compound & symmetry & method & ideal solar cell efficiency for a 0.5 μm thick absorber with direct absorption only [%] \\
\hline
MgYCuTe3 & Cmcm & ML-r2SCAN+rVV10 shifted to the HSE06 gap & 19 \\